GaSb/MgS0.8125Se0.1875 on InP(001) / ML-HSE06 + spin-orbit coupling (remark: this method failed a lab check) / conduction-band offset (MgS₀.₈₁₂₅Se₀.₁₈₇₅ minus GaSb) 0.21 eV
amorphous As28Mg29Se28Te15 / ML-r2SCAN+D3 (remark: a learned potential made the glass) / energy of formation (E_form) -0.60 eV per atom
Ba₀.₅Sr₀.₅Zr₀.₅Hf₀.₅O₃/LaAl₀.₂₅Y₀.₇₅O₃ heterojunction, strained to SrSnO₃ (001) / an ML model of a dielectric-dependent hybrid + spin-orbit coupling (remark: this method failed a lab check) / valence-band offset (Ba₀.₅Sr₀.₅Zr₀.₅Hf₀.₅O₃ minus LaAl₀.₂₅Y₀.₇₅O₃) -0.51 eV
Zn₃N₂O₈ (space group C2/c) / ML-DFT-r2SCAN / effective mass (holes) 4.5 m_0
Ag₃PS₄(110) (Pmn2₁)/Y₆MoO₁₂(011̄2) (R3̄) stack / ML-r2SCAN+rVV10 with HSE06 band edges / valence-band offset (Ag₃PS₄ minus Y₆MoO₁₂) 1.51 eV
SrAu3Si2 (space group Cmcm) / ML-r2SCAN+rVV10 / plasma frequency 3.71 eV
Pm-3m NiAl(111) on Fd-3m ZnAl2S4(110) / ML-r2SCAN+rVV10 with HSE06 band edges (remark: this method failed a lab check) / electron injection barrier 1.01 eV
Co₂Ga₄V₂B (space group P1̄) / ML-r2SCAN+rVV10 / bulk modulus 149 GPa
NpKF₆ (space group Fm3̄m) / ML-DFT-r2SCAN / CBM effective mass 31 m_0
La2Ag2O2TeSe (space group P4mm), F on O's site / ML-DD-RSH-CAM (remark: further charges may be stable) / (1+/0) level relative to the valence band maximum 2.28 eV
Pd₃Th₂YC₆ (space group R3̄m) / ML-DFT-r2SCAN / bulk modulus 160 GPa
amorphous 42Al₂O₃·40Y₂O₃·18Ta₂O₅ / ML-r2SCAN+rVV10 (remark: a learned potential made the glass) / Young's modulus E 122 GPa
ZnIr₂Ba (space group P1̄) / ML-DFT-HSE06 / predicted bandgap energy 0.00 eV
Al0.875Ga0.125As0.875P0.125/InP on InAs(001) / ML-HSE06 + spin-orbit coupling (remark: this method failed a lab check) / valence-band offset (Al₀.₈₇₅Ga₀.₁₂₅As₀.₈₇₅P₀.₁₂₅ minus InP) 0.15 eV
NbPt2 on CdS(0001) / ML-DFT-r2SCAN / γ_int 1.13 J/m²
double-layer NiC₂N₂Se₂ / ML-r2SCAN+rVV10 (remark: this method failed a lab check) / interlayer separation energy 0.231 J/m²
Cu₅O₁₃P₃ (space group P2₁/m) / ML-DFT-r2SCAN / bulk modulus 80 GPa
MgCd₃Te₄ (space group P4̄3m), neutral Cd vacancy, cadmium chemical potential at its upper limit / ML-r2SCAN+rVV10 / E_form 3.05 eV
InVMn₂O₇ (space group Fd3̄m) / ML-r2SCAN+U (remark: without LO-TO splitting) / highest optical phonon frequency at Γ 839 cm-1
LaScO3/LaGa0.5Sc0.5O3 on Ba0.5Pb0.5TiO3(001) / an ML model of a dielectric-dependent hybrid + spin-orbit coupling (remark: this method failed a lab check) / conduction-band offset (LaGa₀.₅Sc₀.₅O₃ minus LaScO₃) 0.34 eV
MgCl₂(0001) (P3̄m1)/TiO₂(101) (P4₂/mnm) stack / ML-r2SCAN+rVV10 with HSE06 band edges / valence-band offset (MgCl₂ minus TiO₂) -1.48 eV
a-Sn₅Sb₅₂Se₄₃ / ML-DFT-r2SCAN (remark: a learned potential made the glass) / zero-frequency dielectric constant 36.5
Al₂ZnSc (001) (space group P4/mmm) / ML-DFT-r2SCAN / E_surf 1.59 J/m²
amorphous 70Al₂O₃·17Nb₂O₅·13La₂O₃ / ML-r2SCAN+rVV10 (remark: a learned potential made the glass) / formation energy relative to the pure elements -3.24 eV per atom
Si2OSe3 (space group C2) / ML-DFT-HSE06 / predicted bandgap energy 3.40 eV
SnRuLa₃ (space group P1̄) / ML-DFT-HSE06 / predicted bandgap energy 0.00 eV
amorphous 59SiO₂·23ZrO₂·18HfO₂ / ML-DFT-r2SCAN (remark: a learned potential made the glass) / zero-frequency dielectric constant 8.2
Nb3Be on amorphous HfO2 / ML-DFT-r2SCAN (remark: a learned potential made the glass) / rigid work of separation 3.10 J/m²
Ru₅TaTi₆ (space group Immm) / ML-DFT-r2SCAN / plasma frequency 4.30 eV
SiGe (Ge fraction 0.125)/SiGe (Ge fraction 0.5) heterojunction, strained to Si₀.₃₇₅Ge₀.₆₂₅ (001) / ML-HSE06 + spin-orbit coupling (remark: this method failed a lab check) / valence-band offset (Si₀.₈₇₅Ge₀.₁₂₅ minus Si₀.₅Ge₀.₅) -0.18 eV
InAs/In₀.₆₈₇₅Al₀.₃₁₂₅P₀.₅Sb₀.₅ heterojunction, strained to AlAs₀.₅Sb₀.₅ (001) / ML-HSE06 + spin-orbit coupling (remark: this method failed a lab check) / valence-band offset (InAs minus In₀.₆₈₇₅Al₀.₃₁₂₅P₀.₅Sb₀.₅) -0.15 eV
BaO2 (space group I4/mmm), La on Ba's site / an ML model of the study of a defect (r2SCAN, against HSE06's band edges, with one trapped carrier's self-interaction removed) (remark: further charges may be stable) / mid-gap defect formation energy in the most favourable chemical-potential limit 0.02 eV